ML estimates (not first-principles results).

| formula | method | remark | Φ_Bn [eV] |
|---|---|---|---|
| SrCaSn(100) with a RuAl(110) overlayer | ML-r²SCAN+rVV10 with HSE06 band edges | this method failed a lab check | 0.25 |
| CeO2(110) with an Ag(100) overlayer | ML-r²SCAN+rVV10 with HSE06 band edges | this method failed a lab check | 0.84 |
| Bi4Si3O12(100) with a MoB2(01-12) overlayer | ML-r²SCAN+rVV10 with HSE06 band edges | this method failed a lab check | 2.31 |
| GaAs(110) with a TaTe2(20-1) overlayer, coincidence cell 2 | ML-r²SCAN+rVV10 with HSE06 band edges | this method failed a lab check | 0.95 |
| MgF2(100) with a Ga(100) overlayer | ML-r²SCAN+rVV10 with HSE06 band edges | this method failed a lab check | 2.46 |
| InGaAs2(001) [zincblende (100)] with an YPt2(110) overlayer | ML-r²SCAN+rVV10 with HSE06 band edges | this method failed a lab check | 0.09 |
| ZnSiN2(010) with a Pt2Te3(0001) overlayer | ML-r²SCAN+rVV10 with HSE06 band edges | this method failed a lab check | 2.76 |
| HfTiO4(001) (P2_1) [ferroelectric hafnia (100)] with a NdGa2(0001) overlayer | ML-r²SCAN+rVV10 with HSE06 band edges | this method failed a lab check; 4f levels left out | 0.52 |
| Pm-3m HoRh(111) on P21/m ZrS3(001) | ML-r²SCAN+rVV10 with HSE06 band edges | this method failed a lab check; 4f levels left out | 0.03 |
| AgScSe2(10-12) with a NbB(010) overlayer | ML-r²SCAN+rVV10 with HSE06 band edges | this method failed a lab check | 0.35 |
| Sr2B2O5(001) with a Hf(0001) overlayer | ML-r²SCAN+rVV10 with HSE06 band edges | this method failed a lab check | 1.24 |
| Pm-3m MgAu(111) on P-4m2 ZnCdSe2(001) [zincblende (100)] | ML-r²SCAN+rVV10 with HSE06 band edges | this method failed a lab check | 0.35 |
| Pm-3m PrHg(100) on P42/nmc HgI2(001) | ML-r²SCAN+rVV10 with HSE06 band edges | this method failed a lab check; 4f levels left out | -0.05 |
| LaCuO2(01-12) with a Zr(0001) overlayer | ML-r²SCAN+rVV10 with HSE06 band edges | this method failed a lab check | 1.03 |
| DyNiSb(110) with a Cr2AlC(0001) overlayer | ML-r²SCAN+rVV10 with HSE06 band edges | this method failed a lab check; 4f levels left out | 0.13 |
| BaZnF4(010) with a CoAl(100) overlayer | ML-r²SCAN+rVV10 with HSE06 band edges | this method failed a lab check | 1.03 |
| B4C(010) with a Nb3Ge(111) overlayer | ML-r²SCAN+rVV10 with HSE06 band edges | this method failed a lab check | 2.21 |
| SrTe(100) with an Ag(110) overlayer, coincidence cell 2 | ML-r²SCAN+rVV10 with HSE06 band edges | this method failed a lab check | 0.68 |
| CdCN2(01-12) with an IrGe(011) overlayer | ML-r²SCAN+rVV10 with HSE06 band edges | this method failed a lab check | 2.08 |
| Ta3N5(001) with a Ti3SiC2(0001) overlayer | ML-r²SCAN+rVV10 with HSE06 band edges | this method failed a lab check | -0.05 |
| Fm-3m TiN(100) on Fm-3m K2Se(110), fit 2 | ML-r²SCAN+rVV10 with HSE06 band edges | this method failed a lab check | 0.51 |
| P63/mmc Zr2InN(0001) on I-42d CuInTe2(110) | ML-r²SCAN+rVV10 with HSE06 band edges | this method failed a lab check | 0.09 |
| Fm-3m Ni(100) on 6H SiC(0001)B | ML-r²SCAN+rVV10 with HSE06 band edges | this method failed a lab check | 1.14 |
| PtGeSe(010) with a NdSb(100) overlayer | ML-r²SCAN+rVV10 with HSE06 band edges | this method failed a lab check; 4f levels left out | 0.23 |
| La4Ti3O12(01-12) with a CoGe(001) overlayer | ML-r²SCAN+rVV10 with HSE06 band edges | this method failed a lab check | 1.24 |
| SrTa4O11(10-12) with a tetragonal MoO2(100) overlayer | ML-r²SCAN+rVV10 with HSE06 band edges | this method failed a lab check | 2.09 |
| PbSe(100) with a Ta(110) overlayer | ML-r²SCAN+rVV10 with HSE06 band edges | this method failed a lab check | -0.03 |
| ZrS2(0001) with a Hf3Si2(111) overlayer | ML-r²SCAN+rVV10 with HSE06 band edges | this method failed a lab check | 0.23 |
| AgInSe2(110) with a Sc2C(0001) overlayer | ML-r²SCAN+rVV10 with HSE06 band edges | this method failed a lab check | -0.44 |
| Cu2CdGeS4(010) with a PdTe(10-10) overlayer | ML-r²SCAN+rVV10 with HSE06 band edges | this method failed a lab check | 0.93 |
| SrSe(100) with a Hf(10-10) overlayer | ML-r²SCAN+rVV10 with HSE06 band edges | this method failed a lab check | 0.28 |
| BaHCl(001) with a ZrGe(001) overlayer | ML-r²SCAN+rVV10 with HSE06 band edges | this method failed a lab check | 1.28 |